Estimates, from a fitted model

Subject: Ga$_{0.18}$In$_{0.82}$P ML-estimated band gap E_g
Hi, the value is 1.7 eV.
Summary
Nd$_3$YS$_6$
ML-estimated band gap: 2.0 electron-volts